At the ML-r2SCAN level, C/Hf site exchange in ordered Hf<sub>0.5</sub>Zr<sub>1.5</sub>C (space group No. 44) (charge: 0) shows an E<sub>f</sub> (close antisite pair) of 9.80 eV.

At the ML-r2SCAN level, B and Ru on each other's sites in Nb5Ru3B (space group P63/mcm) (charge: 0) shows an E<sub>f</sub> (close antisite pair) of 2.07 eV.

According to ML-r2SCAN, V and Ni on each other's sites in VNi3 (space group Pm-3m) (charge: 0) has an E<sub>f</sub> (close antisite pair) of 0.93 eV.

According to ML-r2SCAN, Al and Ge on each other's sites in Ca3Al2Ge2 (space group Immm) (charge: 0) has an E<sub>f</sub> (close antisite pair) of 0.70 eV.